These calculated values have been blurred a little, so none is exact

approximate DFT-HSE06 predicts that a vacancy of O next to a vacancy of O in cubic Y2O3 in Ia-3 has an E_bind (energy released on pairing) for Fermi energy at the conduction band edge of -0.41 eV.
approximate DFT-HSE06 predicts that the C–Cl complex (CO–ClO) in β-Ga2O3 has an E_bind (energy released on pairing) for (C(O)–Cl(O))^{1+} from C(O)^{0} + Cl(O)^{1+} of 0.37 eV.
approximate DFT-HSE06 predicts that the Cl–Mg complex (ClO–MgZr) in monoclinic ZrO2 (remark: the host may rearrange around Cl_O–Mg_Zr(+1)) has an E_bind (energy released on pairing) for (Cl(O)–Mg(Zr))^{1+} from Cl(O)^{1+} + Mg(Zr)^{0} of 1.34 eV.
approximate DFT-HSE06 predicts that the As–vacancy complex (AsGa–VGa) in GaAs (remark: As_Ga–v_Ga can rearrange into a lower defect; v_Ga can rearrange into a lower defect) has an E_bind (energy released on pairing) for (As(Ga)–V(Ga))^{1-} from As(Ga)^{1+} + V(Ga)^{2-} of 1.48 eV.
approximate DFT-HSE06 gives the Sn–Sn complex (SnGa–SnIn) in InGaZnO4 in P2/m, no. 10 (modeled as an ordered alloy) an E_bind (energy released on pairing) for (Sn(Ga)–Sn(In))^{2+} from Sn(Ga)^{1+} + Sn(In)^{1+} of -0.46 eV.
approximate DFT-HSE06 predicts that the Na–Nb complex (NaSr–NbTi) in tetragonal SrTiO3 (remark: sensitive to the host's soft mode; the perfect host can distort, which the reference lacks) has an E_bind (energy released on pairing) for (Na(Sr)–Nb(Ti))^{0} from Na(Sr)^{1-} + Nb(Ti)^{1+} of -0.28 eV.
approximate DFT-HSE06 predicts that the C–H complex (C(O)–H(i)) in monoclinic HfO2 in P21/c, no. 14 has an E_bind (energy released on pairing) for (C(O)–H(i))^{3-} from C(O)^{2-} + H(i)^{1-} of -0.6 eV.
approximate DFT-HSE06 predicts that the N–Si complex (NO–SiGe) in rutile GeO2 has an E_bind (energy released on pairing) for (N(O)–Si(Ge))^{0} from N(O)^{0} + Si(Ge)^{0} of -0.47 eV.
approximate DFT-HSE06 gives the N–S complex (NO–SO) in α-quartz SiO2 in P3221, no. 154 (remark: the host may rearrange around N_O–S_O(+3); N_O–S_O(+3) may not be converged; S_O(+2) may not be converged; the host may rearrange around S_O(+2)) an E_bind (energy released on pairing) for Fermi energy at the valence band edge of 1.71 eV.
approximate DFT-HSE06 gives a vacancy of O next to a vacancy of Ti in rutile TiO2 in P42/mnm (remark: sensitive to the host's soft mode; the host may rearrange around v_O–v_Ti(0); the host may rearrange around v_Ti(0)) an E_bind (energy released on pairing) for neutral pair from neutral constituents of 4.4 eV.
approximate DFT-HSE06 predicts that the Al–C complex (Al(Si)–C(i)) in Si (remark: Al_Si–C_i can rearrange into a lower defect) has an E_bind (energy released on pairing) for (Al(Si)–C(i))^{1-} from Al(Si)^{1-} + C(i)^{0} of 0.75 eV.
approximate DFT-HSE06 predicts that the Ca–Li complex (CaAl–LiAl) in AlN (remark: the host may rearrange around Ca_Al–Li_Al(+2)) has an E_bind (energy released on pairing) for (Ca(Al)–Li(Al))^{2+} from Ca(Al)^{1+} + Li(Al)^{1+} of 1.52 eV.